orthorhombic MnI·H2O (Cmcm), interstitial Mn (Mn(i)) diffusion, ion charge: 1, path: the easiest by ML-r2SCAN on a learned potential's paths -> migration barrier 0.91 eV
orthorhombic scandium sesquiselenide (Fddd), migration of the Sc vacancy, ion charge: 3, path: the easiest by ML-r2SCAN+rVV10 on a learned potential's paths -> migration barrier 1.25 eV
ScB2 (I41/amd), B migration by the interstitial mechanism, path: the easiest by ML-r2SCAN on a learned potential's paths -> migration barrier 0.30 eV
monoclinic ThRbS2F (P21/m), interstitial F (F(i)) diffusion, ion charge: -1, path: the easiest by ML-HSE06 on a learned potential's paths -> migration barrier 0.53 eV
SrMn2O(PO4)2 (C2), Sr migration by the vacancy mechanism, charge: 2, path: the easiest by ML-HSE06 on a learned potential's paths -> migration barrier 2.33 eV
orthorhombic Ti8BiO7 (Cmmm), migration of the O vacancy, path: the easiest by ML-r2SCAN on a learned potential's paths -> migration barrier 1.61 eV
Li4Sb3NbO12 (R3), Li migration by the interstitial mechanism, charge: 1, path: the easiest by ML-HSE06 on a learned potential's paths -> migration barrier 0.84 eV
Cu2HgSiSe2S2 (C2), Cu migration by the interstitial mechanism, charge: 1, path: the easiest by ML-HSE06 on a learned potential's paths -> migration barrier 0.24 eV
cubic lanthanum stannate (Fd-3m), migration of the La vacancy, ion charge: 3, path: the easiest by ML-r2SCAN on a learned potential's paths -> migration barrier 2.91 eV
tetragonal Ag6U4ScSbTe4 (I-42m), migration of the Ag vacancy, ion charge: 1, path: the easiest by ML-r2SCAN on a learned potential's paths -> migration barrier 0.51 eV
olivine dicobalt silicate, migration of the Co vacancy, ion charge: 2, path: the easiest by ML-HSE06 on a learned potential's paths -> migration barrier 0.70 eV
trigonal AlGaSb2 (P3m1), interstitial Al (Al(i)) diffusion, ion charge: 3, path: the easiest by ML-r2SCAN on a learned potential's paths -> migration barrier 0.65 eV
tetragonal MnCaO2 (P4/mmm), migration of the Ca vacancy, ion charge: 2, path: the easiest by ML-r2SCAN on a learned potential's paths -> migration barrier 1.20 eV
Ta5Te6 (P63/mcm), Te migration by the vacancy mechanism, path: the easiest by ML-r2SCAN on a learned potential's paths -> migration barrier 2.17 eV
tetragonal Ti8SrRa7O24 (I4mm), migration of the Ra vacancy, ion charge: 2, path: the easiest by ML-r2SCAN on a learned potential's paths -> migration barrier 4.21 eV
hexagonal magnesium monosulfide (P63mc), interstitial Mg (Mg(i)) diffusion, ion charge: 2, path: the easiest by ML-r2SCAN+rVV10 on a learned potential's paths -> migration barrier 0.83 eV